Crystal, Method, Remark, Work of separation [J/m²]
Co2Si(100) on a GaAs(110) substrate, ML-r²SCAN+rVV10, this method failed a lab check, 2.92
"AgScSe2(0001) on a BaSnO3(100) substrate, coincidence cell 3", ML-r²SCAN+rVV10, this method failed a lab check, 1.16
Pd(110) on a TmNiSb(100) substrate, ML-r²SCAN+rVV10, this method failed a lab check, 3.47
ε-GaSe(0001) on a Ba2HfS4(001) substrate, ML-r²SCAN+rVV10, this method failed a lab check, 0.27
Ag(111) on a Na2PtO2(001) substrate, ML-r²SCAN+rVV10, this method failed a lab check, 0.67
GaAs(110) on a hexagonal BN(0001) substrate, ML-r²SCAN+rVV10, this method failed a lab check, 0.26
NaInSe2(10-14) on a FeS2(100) substrate, ML-r²SCAN+rVV10, this method failed a lab check, 0.79
I-4 BAsO4(100) on F-43m ZnTe(110), ML-r²SCAN+rVV10, this method failed a lab check, 0.23
VB2(10-12) on a SrMnO3(100) substrate, ML-r²SCAN+rVV10, this method failed a lab check, 4.50
Au2O3(110) on a Ba3SiO5(112) substrate, ML-r²SCAN+rVV10, this method failed a lab check, 1.73
NbTe2(10-1) on a TiIr3(100) substrate, ML-r²SCAN+rVV10, this method failed a lab check, 2.07
ZnTiO3(10-14) on a SiO2(101) [I-42d] substrate, ML-r²SCAN+rVV10, this method failed a lab check, 2.35